Estimates for ideal, clean interfaces

Task: estimate the surrogate r2SCAN+rVV10 result for Sr2Nb5O9(001) [P4/mmm] on a TaN(10-10) [P-62m] substrate.
Answer: work of separation 2.47 J/m²

Q: What does surrogate r2SCAN+rVV10 give for Ba2PdF6(100) [Cmce] on a Li3NbO4(100) [I-43m] substrate?
A: The work of separation is 0.69 J/m².

Task: estimate the surrogate r2SCAN+rVV10 result for YZn(100) [Pm-3m] on a SiO2(101) [P4_12_12] substrate (remark: this method failed a lab check: work of separation).
Answer: work of separation 3.03 J/m²

Task: estimate the surrogate r2SCAN+rVV10 result for Au(110) [Fm-3m] on a Cu2CdGeSe4(001) [I-42m] substrate (remark: this method failed a lab check: work of separation).
Answer: work of separation 1.06 J/m²

Q: What does surrogate r2SCAN+rVV10 give for Ce(001) on rock salt-structured TiC(110) (remark: this method has passed no lab check, and failed one on pairs that react)?
A: The work of separation is 4.19 J/m².

Task: estimate the surrogate r2SCAN+rVV10 result for Fm-3m MgO(100) on I-4m2 KGa3(112).
Answer: work of separation 0.46 J/m²

Q: What does surrogate r2SCAN+rVV10 give for ThP(100) [Fm-3m] on a CrB4(001) [Pnnm] substrate?
A: The work of separation is 2.34 J/m².

Task: estimate the surrogate r2SCAN+rVV10 result for Fm-3m Pd(111) on P6/mmm YCu5(11-21).
Answer: work of separation 4.06 J/m²